Estimates for ideal, clean interfaces

formula  method  remark  result
TaSe3(10-2) grown on Nb3Ge(110)  ML-r2SCAN+rVV10  -  ideal work of separation (W_sep) 2.37 J/m2
ScSe(100) grown on HoMg(100)  ML-r2SCAN+rVV10  -  ideal work of separation (W_sep) 1.75 J/m2
RhTe(10-11) grown on Fe3Si(110)  ML-r2SCAN+rVV10  -  ideal work of separation (W_sep) 2.93 J/m2
Cmce CoGe2(201) on Fm-3m Na2O(110)  ML-r2SCAN+rVV10  this method failed a lab check: work of separation  ideal work of separation (W_sep) 1.37 J/m2
Im-3m V(111) on P-3m1 CaMg2As2(0001)  ML-r2SCAN+rVV10  this method failed a lab check: work of separation  ideal work of separation (W_sep) 2.47 J/m2
TaNi2(112) grown on Ta2GaC(0001)  ML-r2SCAN+rVV10  -  ideal work of separation (W_sep) 5.15 J/m2
Li(110) grown on ZrB2(11-20)  ML-r2SCAN+rVV10  -  ideal work of separation (W_sep) 2.47 J/m2
TiAl(001) grown on SrNb4O6(001)  ML-r2SCAN+rVV10  -  ideal work of separation (W_sep) 2.47 J/m2
MgSiN2(010) grown on Bi2Te2Se(0001)  ML-r2SCAN+rVV10  -  ideal work of separation (W_sep) 0.4 J/m2
VH2(111) grown on CaCd2P2(0001)  ML-r2SCAN+rVV10  this method failed a lab check: work of separation  ideal work of separation (W_sep) 0.72 J/m2
Bi(0001) on MgB2(10−11) (aluminium diboride structure)  ML-r2SCAN+rVV10  this method has passed no lab check, and failed one on pairs that react  separation work 0.93 J/m2
Pd7Se4(010) grown on Nb3Au(100)  ML-r2SCAN+rVV10  -  ideal work of separation (W_sep) 3.86 J/m2
I-42d MgSiAs2(100) on Pnma SnS(100)  ML-r2SCAN+rVV10  -  ideal work of separation (W_sep) 0.48 J/m2
Pm-3m BaSnO3(110) on I-4 ZnGa2Te4(100)  ML-r2SCAN+rVV10  -  ideal work of separation (W_sep) 0.34 J/m2
Ti5Si4(001) grown on Ti3AlC(100)  ML-r2SCAN+rVV10  -  ideal work of separation (W_sep) 3.64 J/m2
Pm-3m TaIr3(111) on Fm-3m DyH2(111)  ML-r2SCAN+rVV10  -  ideal work of separation (W_sep) 3.16 J/m2
YH2(111) grown on Cu3Ge(001)  ML-r2SCAN+rVV10  -  ideal work of separation (W_sep) 1.84 J/m2
LiTaO3(10−10)–Pb(111) interface  ML-r2SCAN+rVV10  this method failed a lab check: a work of adhesion's change between two substrates  separation work 0.51 J/m2
Ni3Sn4(100) grown on SnS2(0001)  ML-r2SCAN+rVV10  this method failed a lab check: work of separation  ideal work of separation (W_sep) 1.28 J/m2
P-3m1 Sc2C(10-10) on Pm-3n Nb3Pt(110)  ML-r2SCAN+rVV10  -  ideal work of separation (W_sep) 3.5 J/m2
Zr2N2S(0001) grown on Bi2Se3(0001)  ML-r2SCAN+rVV10  -  ideal work of separation (W_sep) 0.29 J/m2
PrMg2(100) grown on TaMoN(001)  ML-r2SCAN+rVV10  -  ideal work of separation (W_sep) 2 J/m2
CoSi2(110) grown on NaBr(110)  ML-r2SCAN+rVV10  this method failed a lab check: work of separation  ideal work of separation (W_sep) 0.46 J/m2
VRh3(110) grown on CaMg2N2(0001)  ML-r2SCAN+rVV10  this method failed a lab check: work of separation  ideal work of separation (W_sep) 2.36 J/m2